Machine-learning estimates, not calculations

crystal	symmetry	system	theory	remark	result
SiC	-	As interstitial [0], 3C	ML-estimated r2SCAN	-	migration barrier 1.74 eV
θ-Al2O3	C2/m	extra Co atom between lattice sites adjacent to substitutional B on the Al site	surrogate HSE06	shallow levels aren't counted	E_C − ε(+2/+1) 4.04 eV
silicon	-	nearest-neighbour configuration of Pd at a site normally held by Si and the Pd-on-Si substitution	ML-predicted HSE06	-	binding energy (positive if they attract) (between neutral defects) 1.27 eV
wurtzite GaN	-	nearest-neighbour pair of the N monovacancy and a single La atom replacing Ga	surrogate HSE06	shallow levels aren't counted	ε(+2/+1) − E_V 0.65 eV
monoclinic ZrO2	-	C substituting for O paired with a W_Zr substitution	ML-predicted HSE06	shallow levels aren't counted	ε(-1/-2) above the valence band maximum 4.67 eV